Surrogate-model predictions

When a complex of substitutional Co on the C sublattice and Zr replacing a C atom in 3C-SiC [F-43m] is calculated with estimated HSE06 (remark: shallow levels aren't counted), the ε(+2/+1) − E_V is 0.8 eV. When Sc on Zn's site next to a vacancy of In in crystalline InGaZnO4, with Ga and Zn ordered in rows is calculated with ML-predicted HSE06, the fixed-charge binding energy (q = +1) is 0.06 eV. When the first-neighbour pair formed by Zn on the La sublattice and one Sr atom in place of a host La atom in rhombohedral LaAlO3 [R-3c] is calculated with ML-HSE06, the energy released by the reaction Sr_La(-1) + Zn_La(-1) → Sr_La–Zn_La(-2) is 0 eV. We ran ML-estimated HSE06 on substitutional P on the O site as a nearest neighbour of the S_O substitutional defect in rock-salt MgO and found that its energy released by the reaction P_O(-1) + S_O(0) → P_O–S_O(-1) is 0.22 eV. When the W_Hf-V_Hf complex in HfZrO4 [Pc] (an ordered alloy) is calculated with estimated HSE06, the binding energy of the neutral pair is 4.08 eV. When the first-neighbour pair formed by the In_Hf substitutional defect and Re substituting for Hf in monoclinic HfO2 is calculated with ML-predicted HSE06 (remark: shallow levels aren't counted), the transition level below conduction band (-1/-2) is 0.64 eV. We ran ML-HSE06 on mobile interstitial Fe with charge +3 in bixbyite Sc2O3 and found that its activation energy for migration is 1.57 eV. We ran ML-HSE06 on Si on the In site beside Be on the In site in bixbyite In2O3 and found that its fixed-charge binding energy for Be_In(0) + Si_In(+1) → Be_In–Si_In(+1) is 0.72 eV.